Estimates, from a fitted model

For each compound: ML-estimated melting point T_m [K]; ML-estimated shear modulus [GPa]; ML-estimated Young's modulus [GPa]; ML-estimated θ_D [kelvin]; ML-estimated highest optical phonon frequency [cm⁻¹]
MoO | 1887 97 254 490 431
Dy2Ga | 1463 32.2 82 230 177
Gd6Fe2In | 1161 25.7 65 200 176
Mo0.96Re0.04 | 2782 128 329 450 273
KCl0.7Br0.3 | 990 8.9 22.3 210 155
Cs3PrF6 | 1187 10.4 27.6 180 389
SrSO3 | 1249 28.4 71 350 1037
Ba3YbI9 | 985 8.6 22.7 120 133
MoSe3 | 1093 21.6 53 210 361
Mn2SeV | 1521 49.7 126 330 295
EuTl | 1253 17.4 43.6 140 91.5
Cs1.5Rb0.5 | 314 0.81 2.06 43 138
Mg4Sb3 | 1219 16.2 41.7 230 249
OsP | 1958 123 307 380 487
C20I10F7NO6S4 | 516 4.47 11.2 140 2010
CsAsO3 | 887 11.1 28.2 200 931